Surrogate-model predictions

formula & symmetry & system & functional & result \\
\hline
wurtzite AlN & P63mc & P on N's site next to Zn on Al's site & surrogate HSE & binding energy (positive if they attract) (P_N(+2) + Zn_Al(0) → P_N–Zn_Al(+2)) 2.01 eV \\
rutile SnO2 & P42/mnm & Al on Sn's site next to interstitial vanadium (V, which isn't a vacancy) & ML-HSE & binding energy (positive if they attract) (Al_Sn(-1) + vanadium_i(+1) → Al_Sn–vanadium_i(0)) 1.13 eV \\
alpha-SnO & P4/nmm & As$_\text{O}$–S$_\text{O}$ & surrogate HSE & binding energy (positive if they attract) (Fermi level at the conduction band's bottom) 0.09 eV \\
cubic In$_{2}$O$_{3}$ & - & N$_\text{O}$–Ti$_\text{In}$ & ML-predicted HSE & binding energy (positive if they attract) (N_O(-1) + Ti_In(+1) → N_O–Ti_In(0)) 0.55 eV \\
alpha-quartz GeO$_{2}$ & P3$_{1}$21 & Al$_\text{Ge}$–Ti$_\text{Ge}$ & estimated HSE & binding energy (positive if they attract) (Fermi level at the conduction band's bottom) -0.03 eV \\
HfZrO4 & Pc & Mg on Hf's site next to Te on O's site, an ordered alloy & surrogate HSE & binding energy (positive if they attract) (between neutral defects) 3.86 eV \\
HfO$_{2}$ & Pca2$_{1}$ & K$_\text{i}$–O$_\text{i}$ & ML-predicted HSE & binding energy (positive if they attract) (Fermi level at mid-gap) 0.81 eV \\
alpha-Ge & - & Co$_\text{i}$–F$_\text{i}$ & ML-predicted HSE & binding energy (positive if they attract) (Fermi level at mid-gap) 0.52 eV \\
diamond cubic Si & - & Pd$_\text{Si}$–F$_\text{i}$ & ML-predicted HSE & binding energy (positive if they attract) (Pd_Si(-1) + F_i(+1) → Pd_Si–F_i(0)) 1.05 eV \\
θ-Al2O3 & C2/m & F on O's site next to Ge on Al's site & estimated HSE & binding energy (positive if they attract) (F_O(-1) + Ge_Al(-1) → F_O–Ge_Al(-2)) 1.29 eV \\
wurtzite GaN & - & C$_\text{N}$–N$_\text{i}$ & surrogate HSE & binding energy (positive if they attract) (between neutral defects) 2.59 eV \\
beta-Si3N4 & P63/m & Be on Si's site next to a vacancy of N & ML-estimated HSE & binding energy (positive if they attract) (Be_Si(-2) + v_N(+1) → Be_Si–v_N(-1)) 3.08 eV \\